Surrogate-model predictions

Formula & Theory & Remark & Work of separation [J/m²] \\
\hline
tetragonal Cs$_{2}$HgO$_{2}$(001)/trigonal CuScS$_{2}$(11-20) & ML-estimated r2SCAN+rVV10 & - & 0.72 \\
tetragonal Mo$_{2}$B(101)/tetragonal CaGeN$_{2}$(001) & ML-estimated r2SCAN+rVV10 & this method failed a lab check: work of separation & 2.98 \\
film of CuZn(110) on ZrC(001) & ML-estimated r2SCAN+rVV10 & this method has passed no lab check, and failed one on pairs that react & 2.25 \\
hexagonal WC(10-10)/orthorhombic Y$_{3}$Ge$_{5}$(011) & ML-estimated r2SCAN+rVV10 & - & 2.66 \\
tetragonal V$_{3}$B$_{2}$(201)/hexagonal ThNi$_{2}$(10-10) & ML-estimated r2SCAN+rVV10 & - & 4.79 \\
I4/mmm WSi2(110) on P-6m2 MoC(11-20) & ML-estimated r2SCAN+rVV10 & - & 3.8 \\
cubic NdPt$_{2}$(100)/cubic TiRu(100) & ML-estimated r2SCAN+rVV10 & - & 4.09 \\
Pm-3m NdCd(110) on Fm-3m RbF(100) & ML-estimated r2SCAN+rVV10 & this method failed a lab check: work of separation & 0.46 \\